Machine-learning estimates, not calculations

According to surrogate r2SCAN, I_O–V_O pair in charge state -1 in bixbyite Sc2O3 has a migration energy of 3.56 eV. According to estimated r2SCAN, the Bi_Si-V_Si pair in CoSi2 [Fm-3m] (fluorite-type) has a migration barrier of 2.28 eV. According to ML-r2SCAN, the B interstitial, q = +1 in wurtzite BeO has a long-range migration barrier of 1.15 eV. According to ML-HSE06, a K atom at an interstitial site beside As in place of one Ge atom in germanium has a fixed-charge binding energy (q = +2) of -0.27 eV. At the estimated HSE06 level, the first-neighbour pair formed by O at an interstitial site and As at a site normally held by Al in alpha-Al2O3 (remark: shallow levels aren't counted) shows a E(-2/-4) − E_VBM of 6.69 eV. At the ML-predicted HSE06 level, a complex of a F_O substitution and substitutional Si on the Hf sublattice in Hf0.5Zr0.5O2 in hafnia's polar orthorhombic form, with Hf and Zr in alternate (001) planes shows a pair binding energy at total charge +1 of 0.54 eV. At the ML-predicted HSE06 level, the In_Ga substitutional defect paired with Sb occupying one Ga site at nearest-neighbour distance in zinc-blende GaAs [F-43m] shows a binding energy (positive if they attract) (Fermi level at the conduction band's bottom) of -0.02 eV. According to ML-HSE06, the B_Zr-Nb_Zr pair in monoclinic ZrO2 [P21/c] has a binding energy of the +2 complex of 0.17 eV. According to ML-HSE06, Ti substituting for W next to the Ba_W substitutional defect in bulk 2H-WSe2 has a binding energy (attraction positive) for Ba_W(-1) + Ti_W(-1) → Ba_W–Ti_W(-2) of 0.63 eV. At the surrogate HSE06 level, Ag on Si's site next to interstitial Cr in 4H-SiC shows a stabilization energy of the pair in Ag_Si(-3) + Cr_i(+1) → Ag_Si–Cr_i(-2) of 2.37 eV. At the estimated HSE06 level, the C_O-Re_Hf complex in monoclinic HfO2 [P21/c] (remark: shallow levels aren't counted) shows a transition level above valence band (+3/+1) of 2.3 eV. At the estimated HSE06 level, a Te_O substitution paired with a manganese atom at an interstitial site in bixbyite In2O3 shows a fixed-charge binding energy for Te_O(0) + Mn_i(+2) → Te_O–Mn_i(+2) of 0.23 eV.